Machine-learning estimates, not calculations

At the ML-estimated r2SCAN+rVV10 level, AuZn(100) on a GaAs(100) substrate (remark: this method failed a lab check: work of separation) shows a work per unit area to separate the interface into two free surfaces of 1.57 J m-2. At the ML-estimated r2SCAN+rVV10 level, TaSb2(20-1) on a hexagonal NbN(10-11) substrate shows a work per unit area to separate the interface into two free surfaces of 2.56 J m-2. According to ML-estimated r2SCAN+rVV10, TmMg(100) on a HfB12(111) substrate has a work per unit area to separate the interface into two free surfaces of 4.52 J m-2. At the ML-estimated r2SCAN+rVV10 level, Tm(0001) on a TiGa3(112) substrate shows a work per unit area to separate the interface into two free surfaces of 2.92 J m-2.